Calculated results with some random noise added

## tetragonal rutile SnO2, Sb-Ga pair (Sb(Sn)–Ga(Sn))
approximate hybrid DFT (HSE06) results
binding energy (positive if they attract) (Ga_Sn(0) + Sb_Sn(+1) → Ga_Sn–Sb_Sn(+1)): -0.21 eV

## c-Si, Co-Al pair (Co(i)–Al(Si))
approximate hybrid DFT (HSE06) results
binding energy (positive if they attract) (Fermi level at the conduction band's bottom): 0.92 eV

## ZrHfO4 (space group Pc), interstitial K diffusion, ordered ferroelectric, q = +1
approximate DFT (r2SCAN) results
migration barrier (along [0 0 1]): 1.49 eV

## α-quartz SiO2 (space group P3_221), Li-Al pair (Li(i)–Al(Si))
approximate hybrid DFT (HSE06) results
binding energy (positive if they attract) (Al_Si(0) + Li_i(+1) → Al_Si–Li_i(+1)): 0.08 eV

## zinc-blende SiGe (space group F-43m), C on Si's site next to a vacancy of Si, an ordered alloy
approximate hybrid DFT (HSE06) results
remark: C_Si–v_Si can rearrange into a lower defect; C_Si(0) can rearrange into a lower defect
binding energy (positive if they attract) (Fermi level at the valence band's top): -0.1 eV

## w-AlN, Zr-Be pair (Zr(Al)–Be(Al))
approximate hybrid DFT (HSE06) results
remark: at or just beyond a band edge in HSE06
transition level above valence band (-1/-2): 5.92 eV

## AlAs (space group F-43m), N migration by the interstitial mechanism, zinc-blende, charge 0, unpaired electrons: 1
approximate DFT (r2SCAN) results
migration barrier (in all three dimensions): 1.35 eV

## beta-Ga2O3 (space group C2/m), Zn-Fe pair (Zn(Ga)–Fe(Ga))
approximate hybrid DFT (HSE06) results
binding energy (positive if they attract) (Fermi level at mid-gap): 0.27 eV